Machine-learning estimates, not calculations

crystal & method & remark & result \\
\hline
film of BaCu$_2$O$_2$(001) on beryllium sulfide (100) & estimated r2SCAN+rVV10 & - & work of separation (WoS) 1.6 J m⁻² \\
film of rhenium(10-10) on palladium silicide (10-10) & estimated r2SCAN+rVV10 & - & work of separation (WoS) 4.2 J m⁻² \\
film of YAg(100) on Ni$_3$Ge(110) & estimated r2SCAN+rVV10 & - & work of separation (WoS) 3.9 J m⁻² \\
film of potassium chloride (100) on potassium antimonide (0001) & estimated r2SCAN+rVV10 & - & work of separation (WoS) 0.2 J m⁻² \\
film of CaTi$_2$O$_4$(001) on Ru$_7$B$_3$(10-10) & estimated r2SCAN+rVV10 & - & work of separation (WoS) 2.9 J m⁻² \\
Fm-3m CaF2(111) on I4/mcm CsN3(100) & estimated r2SCAN+rVV10 & - & work of separation (WoS) 0.4 J m⁻² \\
film of boron arsenide (110) on cobalt(II,III) oxide (110) & estimated r2SCAN+rVV10 & - & work of separation (WoS) 2 J m⁻² \\
Pm-3m TbMg(100) on Fm-3m NaBr(110) & estimated r2SCAN+rVV10 & this method failed a lab check: work of separation & work of separation (WoS) 0.8 J m⁻² \\
film of yttrium dihydride (110) on bismuth selenide (0001) & estimated r2SCAN+rVV10 & this method failed a lab check: work of separation & work of separation (WoS) 1.1 J m⁻² \\
film of LaMg$_3$(100) on tantalum nitride (10-10) (P-6m2) & estimated r2SCAN+rVV10 & - & work of separation (WoS) 2.3 J m⁻² \\
film of indium(101) on Ir$_3$Si(110) & estimated r2SCAN+rVV10 & - & work of separation (WoS) 3.6 J m⁻² \\
niobium(110) in contact with α-MoB-type molybdenum monoboride (110) & estimated r2SCAN+rVV10 & this method has passed no lab check, and failed one on pairs that react & interfacial cleavage energy 4.4 J m⁻² \\